Machine-learning estimates, not calculations

Ar(100) (Fm3̄m)/CuGaS₂(110) (I4̄2d) / ML-r2SCAN+rVV10 / work of separation (WoS) 0.15 J/m^2
Pd(100) (Fm3̄m)/KDyS₂(101̄4) (R3̄m) / ML-r2SCAN+rVV10 (remark: this method failed a lab check: work of separation) / work of separation (WoS) 1.66 J/m^2
P63/mcm Zr5Al3C(0001) on Pm-3m HoRh(111) / ML-r2SCAN+rVV10 / work of separation (WoS) 3.95 J/m^2
P-3m1 ZrSe2(0001) on Fm-3m AgCl(110) / ML-r2SCAN+rVV10 / work of separation (WoS) 0.4 J/m^2
FePt(001) (P4/mmm)/Ti₂GaC(0001) (P6₃/mmc) / ML-r2SCAN+rVV10 / work of separation (WoS) 5.32 J/m^2
Y(0001) on ReB₂(101̄0) (rhenium diboride structure) / ML-r2SCAN+rVV10 (remark: this method has passed no lab check, and failed one on pairs that react) / interfacial cleavage energy 4.01 J/m^2
NiSb₂(010) (Pnnm)/ZrCoBi(110) (F4̄3m) / ML-r2SCAN+rVV10 (remark: this method failed a lab check: work of separation) / work of separation (WoS) 1.56 J/m^2
Mo₂C(101) (Pbcn)/ThCu₂P₂(101̄1) (P3̄m1) / ML-r2SCAN+rVV10 (remark: this method failed a lab check: work of separation) / work of separation (WoS) 3.02 J/m^2
PdSi(111) (Pnma)/In(101) (I4/mmm) / ML-r2SCAN+rVV10 / work of separation (WoS) 1.84 J/m^2
KErS₂(0001) (R3̄m)/CaI₂(0001) (P3̄m1) / ML-r2SCAN+rVV10 / work of separation (WoS) 0.18 J/m^2
Ca(111) on GaPO₄(011̄2) (berlinite structure) / ML-r2SCAN+rVV10 (remark: this method failed a lab check: a work of adhesion's change between two substrates) / interfacial cleavage energy 2.49 J/m^2
Cu(001) on Sc₂O₃(110) (bixbyite structure) / ML-r2SCAN+rVV10 (remark: this method failed a lab check: a work of adhesion's change between two substrates) / interfacial cleavage energy 1.25 J/m^2
Hf(0001) on Nb₂C(011̄1) (anti-CdI2 structure) / ML-r2SCAN+rVV10 (remark: this method has passed no lab check, and failed one on pairs that react) / interfacial cleavage energy 4.08 J/m^2
CuMnAs(001) (P4/nmm)/Mg(101̄0) (P6₃/mmc) / ML-r2SCAN+rVV10 / work of separation (WoS) 2.33 J/m^2
SrTl(100) (Pm3̄m)/Y₂C₃(100) (I4̄3d) / ML-r2SCAN+rVV10 / work of separation (WoS) 1.71 J/m^2
ScPt₃(100) (Pm3̄m)/LaSF(001) (P4/nmm) / ML-r2SCAN+rVV10 (remark: this method failed a lab check: work of separation) / work of separation (WoS) 1.89 J/m^2
Ti(0001) on YSi(111) (CrB structure) / ML-r2SCAN+rVV10 (remark: this method has passed no lab check, and failed one on pairs that react) / interfacial cleavage energy 2.86 J/m^2
TmIn₃(110) (Pm3̄m)/Ho(0001) (P6₃/mmc) / ML-r2SCAN+rVV10 / work of separation (WoS) 2.61 J/m^2
P63/mmc CuAlO2(11-20) on P2/c GdTaO4(001) / ML-r2SCAN+rVV10 / work of separation (WoS) 1.94 J/m^2
Rh₂P(100) (Fm3̄m)/CaMg₂Sb₂(0001) (P3̄m1) / ML-r2SCAN+rVV10 (remark: this method failed a lab check: work of separation) / work of separation (WoS) 2.42 J/m^2
Pnnm CuSe2(010) on P63/mmc Os(10-11) / ML-r2SCAN+rVV10 / work of separation (WoS) 2.82 J/m^2
Mo₃Si(110) (Pm3̄n)/BaAgSb(101̄0) (P6₃/mmc) / ML-r2SCAN+rVV10 (remark: this method failed a lab check: work of separation) / work of separation (WoS) 1.83 J/m^2
ErSb(100) (Fm3̄m)/LuPd(100) (Pm3̄m) / ML-r2SCAN+rVV10 / work of separation (WoS) 2.04 J/m^2
P213 CoSi(110) on Ibam SiSe2(010) / ML-r2SCAN+rVV10 (remark: this method failed a lab check: work of separation) / work of separation (WoS) 0.32 J/m^2